{"formula": "Hg3TeO4Cl2", "sg": "Amm2", "case": "(104) facet", "xc": "ML-r²SCAN+rVV10", "E_surf [J/m^2]": 0.48}
{"formula": "ReLiO4", "sg": "I41/a", "case": "(213) facet", "xc": "ML-r2SCAN meta-GGA", "E_surf [J/m^2]": 0.25}
{"formula": "Mg2ZrIr", "sg": "F-43m", "case": "(110) surface", "xc": "ML-r2SCAN meta-GGA", "E_surf [J/m^2]": 1.34}
{"formula": "N24Mo7In", "sg": "Fm-3m", "case": "(211) facet", "xc": "ML-r2SCAN meta-GGA", "E_surf [J/m^2]": 0.70}